| formula | space group | system | functional | remark | result |
|---|---|---|---|---|---|
| K3As6N11 | P4132 | 300 K | ML-r2SCAN | - | phonon frequency below which 50% of the heat is carried 35.3 cm^-1 |
| Sr3GdNp3PaO13 | Imma | - | ML-r2SCAN | - | first moment of the normalized phonon density of states 276 cm^-1 |
| Sc2TeS2 | P-3m1 | - | ML-r2SCAN+rVV10 | - | predicted direct band gap 1.61 eV |
| magnesium silicon nitride (MgSiN2) | Pna21 | antisite silicon on the magnesium sublattice, at the defect's most favorable μ limit | ML-r2SCAN with HSE06 band edges | further charges may be stable | defect formation energy at the valence band maximum (q = 0) 3.83 eV |